ML estimates for materials that may not exist (not simulated directly)

When the 1L WSi2N4/ZrN(100) interface is calculated with ML-r²SCAN+rVV10, the unrelaxed work of adhesion is 0.6 J/m2.

When the junction between Al0.5625Ga0.4375As0.9375Sb0.0625 and Mg0.8125Zn0.1875Se, coherently strained to (001)-oriented InP is calculated with ML-HSE06 with spin–orbit coupling (remark: this method failed a lab check), the hole barrier from Al0.5625Ga0.4375As0.9375Sb0.0625 into Zn0.1875Mg0.8125Se is 1.7 eV.

When the (01-12) surface plane of rhombohedral Ge3 Ir5 (space group R-3m) is calculated with ML-DFT (r2SCAN), the work function φ is 5.0 eV.

When the SiO2–4H-SiC interface is calculated with ML-r²SCAN with hybrid band edges (remark: a learned potential made the glass; this method failed a lab check), the electron barrier from 4H-SiC into SiO2 is 3.1 eV.

When a-Si–As–Se (30 at.% Si, 30 at.% As and 40 at.% Se) is calculated with ML-r²SCAN+rVV10 (remark: a learned potential made the glass), the formation energy is -0.2 eV per atom.

When monoclinic Ag2 Ga2 S3 Te1 (space group Cm) is calculated with ML-r²SCAN+rVV10, the shear modulus G is 18 GPa.

We ran ML-HSE06 with spin–orbit coupling on the junction between GaSb0.5As0.5 and Mg0.9375Hg0.0625S, coherently strained to (001)-oriented GaSb (remark: this method failed a lab check) and found that its electron barrier from GaAs0.5Sb0.5 into Hg0.0625Mg0.9375S is 0.5 eV.

We ran ML-r²SCAN with HSE06 band edges on LuSi on Ga2AsP(110) (remark: this method failed a lab check) and found that its electron injection barrier is 0.9 eV.

When orthorhombic Cd1 Hf1 Ni2 Pt1 Sn2 Zr1 (space group Imm2) is calculated with ML-DFT (r2SCAN), the ωp is 2.0 eV.

We ran ML-hybrid DFT (HSE06) on molybdenum incorporated on the antimony sublattice in trigonal barium antimonate (space group P-31m) (remark: further charges may be stable) and found that its charge-state transition level (+1/0) referenced to the VBM is 2.8 eV.

When a-Hf0.58La0.24Al0.18O1.79 is calculated with ML-r²SCAN+rVV10 (remark: a learned potential made the glass), the ρ is 7.7 g/cm³.

We ran ML-r²SCAN with HSE06 band edges on lanthanum incorporated on the calcium sublattice in monoclinic Ca1 Mo1 O6 Sr2 (space group P21/c) (remark: further charges may be stable) and found that its charge-state transition level (+1/0) referenced to the VBM is 3.3 eV.

When the junction between AlSb0.25P0.75 and Hg0.125Zn0.875Se, coherently strained to (110)-oriented GaAs is calculated with ML-HSE06 with spin–orbit coupling (remark: this method failed a lab check), the electron barrier from AlP0.75Sb0.25 into Zn0.875Hg0.125Se is -0.2 eV.

When a-SiO2/(In,Nb)Ox/a-HfO2 (interlayer with In:Nb = 50:50 and 10.9×10¹⁴ cations cm⁻²) is calculated with ML-DFT (r2SCAN) (remark: a learned potential made the glass; this method failed a lab check; the HfO2 is largely crystalline), the ΔVt is -0.14 V.

We ran ML-DFT (r2SCAN) on tetragonal Ag7 Ga4 Mo1 Y4 Zn14 (space group I4/mmm) and found that its shear modulus G is 41 GPa.

When the niobium vacancy in orthorhombic Ag1 Ba1 Nb1 Se4 (space group Fmmm) is calculated with ML-r²SCAN with HSE06 band edges (remark: further charges may be stable), the charge-state transition level (0/-1) referenced to the VBM is 1.0 eV.

When a-Al0.48Sc0.21Y0.17Si0.14O1.57 is calculated with ML-hybrid DFT (HSE06) (remark: a learned potential made the glass), the estimated Eg including tail states is 5.5 eV.

We ran ML-r²SCAN on a learned potential's paths on V_{Cd} migration in orthorhombic Cd2 S3 Si1 (space group Cmc21) (ion charge: 1, path: the easiest) and found that its diffusion barrier is 0.6 eV.

When Pm-3m LaPb3(110) on I4/mmm Pt2Si(101) is calculated with ML-r²SCAN+rVV10 (remark: this method failed a lab check), the ideal work of separation is 2.2 J/m2.

We ran ML-DFT (r2SCAN) on the (101) surface plane of monoclinic mercury(II) metavanadate (space group C2/m) and found that its ionization potential is 7.8 eV.

We ran an ML model of a dielectric-dependent hybrid with spin–orbit coupling on the junction between AgNbO3 and PbTiO3, coherently strained to (001)-oriented LSAT (remark: this method failed a lab check) and found that its electron barrier from AgNbO3 into PbTiO3 is 0.5 eV.

When the (100) surface of FeCoAlGe (space group F-43m) is calculated with ML-DFT (r2SCAN), the work function φ is 4.3 eV.

When hexagonal In1 Yb1 Zn1 (space group P63/mmc) is calculated with ML-DFT (r2SCAN), the bulk modulus B0 is 54 GPa.

We ran ML-r²SCAN+D3 on a-Si0.04Te0.09Se0.87 (remark: a learned potential made the glass) and found that its estimated Eg (without band tails) is 1.5 eV.

When cubic Cu1 Nd4 Te3 (space group Pm-3m) is calculated with ML-DFT (r2SCAN), the shear modulus G is 26 GPa.

We ran ML-DFT (r2SCAN) on triclinic C14H22CoN4O12 (space group P-1) (remark: without LO-TO splitting) and found that its maximum zone-center phonon frequency (no LO-TO splitting) is 3503 cm^-1.

When a-Si0.34Sc0.26Y0.22Al0.18O1.67 is calculated with an ML model of a learned potential, the ρ is 3.5 g/cm³.

We ran ML-DFT (r2SCAN) on the (110) surface plane of monoclinic ferric vanadate (space group Cc) and found that its specific surface energy is 0.6 J/m2.

When the (0001) surface plane of trigonal F10 Fr1 Lu3 (space group P3m1) is calculated with ML-DFT (r2SCAN), the specific surface energy is 0.3 J/m2.

We ran ML-DFT (r2SCAN) on the (100) surface plane of orthorhombic copper gallium selenide (space group Pna21) and found that its specific surface energy is 0.4 J/m2.

We ran ML-DFT (r2SCAN) on trigonal Pd7 Pt4 Ru1 (space group P-3m1) and found that its estimated band-gap energy is 0.0 eV.

When orthorhombic K2 Mg1 Se2 (space group Ibam) is calculated with ML-r²SCAN+rVV10, the ΔEf is -1.4 eV per atom.